Properties predicted by machine learning for real and hypothetical materials (not calculations)

Task: estimate the ML-r2SCAN+rVV10 result for sulvanite-type Cu3VSe4(110) on top of cubic Si(110), fit 2 (remark: this method failed a lab check).
Answer: work of separation per unit area 1.22 J/m²